A fitted model's guesses for possibly hypothetical materials (not first-principles results):

We ran ML-r²SCAN on Er5Ga3 on AlN(0001) and found that its interfacial energy γ is 1.2 J/m^2. We ran ML-r²SCAN on the InP (100)/NbIr interface and found that its interfacial energy γ is 0.5 J/m^2. When Nb3Pt on ZnSe(110) is calculated with ML-r²SCAN, the interfacial energy γ is 0.9 J/m^2. When the 6H-SiC (0001)/Ag interface is calculated with ML-r²SCAN, the interfacial energy γ is 2.1 J/m^2.